compound  theory  remark  Young's modulus [GPa]
amorphous Ga31Ge46Se23  ML-r2SCAN+rVV10  a learned potential made the glass  73